Within ML-r2SCAN, VSi2 on β-Ga2O3(100) is found to have a specific interface energy γ<sub>i</sub> of 0.93 J m-2. Within ML-r2SCAN+rVV10, the (101) surface of Li2PbGeS4 [I-42m] is found to have an ionization energy of 5.48 eV. Within ML-r2SCAN, Na<sub>4</sub>Hf<sub>5</sub>O<sub>12</sub> [P-3m1] is found to have a hole effective mass of 1.88 m0. In<sub>0.0625</sub>Al<sub>0.5</sub>Ga<sub>0.4375</sub>Sb/AlAsSb (Sb fraction 0.8125), pseudomorphic on InAs(110) was studied in ML-HSE06+SOC (remark: this method failed a lab check), where its VBM of In<sub>0.0625</sub>Al<sub>0.5</sub>Ga<sub>0.4375</sub>Sb relative to AlAs<sub>0.1875</sub>Sb<sub>0.8125</sub> equals 0.39 eV.